C$_{13}$H$_{16}$N$_{4}$OS (P$\bar{1}$, #2) / ML-r2SCAN+rVV10 shifted to the HSE06 gap / RI at 589 nm: 1.8
BaSr2Nb6F20 (R-3) / ML-r2SCAN shifted to the HSE06 gap / RI at 589 nm: 1.8
Y$_{2}$Te$_{3}$ (Fddd, #70) / an ML model of an independent-particle absorption spectrum (r2SCAN+rVV10, shifted to HSE06's gap) / RI at 589 nm: 3.5
In$_{2}$YNpH$_{8}$ (P2/m, #10) / ML-r2SCAN+rVV10 shifted to the HSE06 gap / RI at 589 nm: 3.1